Surrogate-model predictions

[ML-estimated r2SCAN+rVV10] Pnma Co2Si(100) on I222 Ag2BaSnS4(001) (remark: this method failed a lab check: work of separation): work of interfacial separation = 2.34 J/m2
[ML-estimated r2SCAN+rVV10] Fd-3m YPt2(111) on P63/mmc Lu(0001): work of interfacial separation = 4.2 J/m2
[ML-estimated r2SCAN+rVV10] Ti-terminated Ti2GaC(0001) covered by Ba(110) (remark: this method has passed no lab check, and failed one on pairs that react): work of separation (WoS) = 1.78 J/m2
[ML-estimated r2SCAN+rVV10] Be(0001) (P6_3/mmc)/B6As(01-12) (R-3m) interface (remark: this method failed a lab check: work of separation): work of interfacial separation = 2.67 J/m2
[ML-estimated r2SCAN+rVV10] ZrS(001) (P4/nmm)/HfO2(100) (Pca2_1) interface (remark: this method failed a lab check: work of separation): work of interfacial separation = 1.78 J/m2
[ML-estimated r2SCAN+rVV10] I41/amd Mo2N(001) on Cmcm YSi(001): work of interfacial separation = 2.43 J/m2
[ML-estimated r2SCAN+rVV10] Hf5Te4(100) (I4/m)/InGaN2(100) (Pmc2_1) [wurtzite (11-20)] interface (remark: this method failed a lab check: work of separation): work of interfacial separation = 0.65 J/m2
[ML-estimated r2SCAN+rVV10] C2/m TaSb2(001) on P4/mmm FeNi(001): work of interfacial separation = 4.18 J/m2